Machine-learning estimates, not calculations

SiC, Sc_Si bound to a nearest-neighbour Si vacancy, q = -2, 4H
functional: estimated r2SCAN
energy barrier for diffusion (excluding formation): 3.6 eV

HfO2 in Pca21, Na interstitial directly beside W occupying one Hf site
functional: surrogate HSE06
neutral binding energy: 1.32 eV